Surrogate-model predictions

With surrogate r2SCAN+rVV10, we obtain for the vanadium diboride (10$\bar{1}$2)/nickel(110) interface a W$_{sep}$ of 4.05 J m⁻².
With surrogate r2SCAN+rVV10, we obtain for the α-W(100)/CoGa$_{3}$(100) interface a W$_{sep}$ of 4.44 J m⁻².
Calculations on the platinum manganese (001)/titanium digermanide (111) interface with surrogate r2SCAN+rVV10 yield a W$_{sep}$ of 3.12 J m⁻².
Calculations on I41/amd TbVO4(110) on Pnma CaH2(001) with surrogate r2SCAN+rVV10 yield a W$_{sep}$ of 0.98 J m⁻².
Calculations on Sr(001) on PbO(001) (litharge structure) with surrogate r2SCAN+rVV10 (remark: this method failed a lab check: a work of adhesion's change between two substrates) yield a W$_{sep}$ of 0.4 J m⁻².
Calculations on the YPt$_{3}$(111)/germanium(111) interface with surrogate r2SCAN+rVV10 (remark: this method failed a lab check: work of separation) yield a W$_{sep}$ of 2.66 J m⁻².
With surrogate r2SCAN+rVV10, we obtain for the Cu$_{6}$Sn$_{5}$(100)/aluminum(111) interface a W$_{sep}$ of 1.63 J m⁻².
With surrogate r2SCAN+rVV10, we obtain for the niobium triselenide (10$\bar{1}$)/copper indium sulfide (101) interface (remark: this method failed a lab check: work of separation) a W$_{sep}$ of 0.33 J m⁻².
With surrogate r2SCAN+rVV10, we obtain for the platinum(111)/distrontium silicide (001) interface (remark: this method failed a lab check: work of separation) a W$_{sep}$ of 3.1 J m⁻².
Calculations on the hafnium nitride (100)/Cu$_{3}$Au(110) interface with surrogate r2SCAN+rVV10 yield a W$_{sep}$ of 2.38 J m⁻².
With surrogate r2SCAN+rVV10, we obtain for R-3m Ca2PI(0001) on R-3c Ga2O3(0001) a W$_{sep}$ of 0.24 J m⁻².
Calculations on the niobium-tin(110)/nickel monoboride (010) interface with surrogate r2SCAN+rVV10 yield a W$_{sep}$ of 3.86 J m⁻².
With surrogate r2SCAN+rVV10, we obtain for the Ni$_{3}$Sn$_{4}$(100)/nickel monoaluminide (111) interface a W$_{sep}$ of 3.36 J m⁻².
Calculations on P63/mmc Hf2S(0001) on Fd-3m LaMg2(110) with surrogate r2SCAN+rVV10 yield a W$_{sep}$ of 2.51 J m⁻².
Calculations on P-31c Ti3O(0001) on Fm-3m PaN(111) with surrogate r2SCAN+rVV10 yield a W$_{sep}$ of 3.81 J m⁻².
Calculations on the ditungsten carbide (111)/NbIr(100) interface with surrogate r2SCAN+rVV10 yield a W$_{sep}$ of 5.2 J m⁻².
With surrogate r2SCAN+rVV10, we obtain for the zirconium disilicide (021)/TiAlN$_{2}$(001) [rock salt (100)] interface a W$_{sep}$ of 2.11 J m⁻².
Calculations on the iron(II,III) oxide (100)/zinc aluminate (100) interface with surrogate r2SCAN+rVV10 (remark: this method failed a lab check: work of separation) yield a W$_{sep}$ of 2.34 J m⁻².
With surrogate r2SCAN+rVV10, we obtain for the potassium hydride (110)/zinc indium selenide (001) interface a W$_{sep}$ of 1.28 J m⁻².
With surrogate r2SCAN+rVV10, we obtain for a cobalt aluminide (110)/B-terminated titanium diboride (0001) (aluminium diboride type) stack (remark: this method has passed no lab check, and failed one on pairs that react) a W$_{sep}$ of 4.61 J m⁻².
Calculations on the diiron boride (001)/MgPdF$_{6}$(01$\bar{1}$2) interface with surrogate r2SCAN+rVV10 (remark: this method failed a lab check: work of separation) yield a W$_{sep}$ of 3 J m⁻².
Calculations on the tetrairon nitride (100)/Ti$_{6}$O(0001) interface with surrogate r2SCAN+rVV10 yield a W$_{sep}$ of 4.73 J m⁻².
With surrogate r2SCAN+rVV10, we obtain for I41/amd ScPO4(110) on Ibam SiS2(100) a W$_{sep}$ of 0.15 J m⁻².
Calculations on the TbMg(110)/Cu$_{3}$Sn(100) interface with surrogate r2SCAN+rVV10 yield a W$_{sep}$ of 2.27 J m⁻².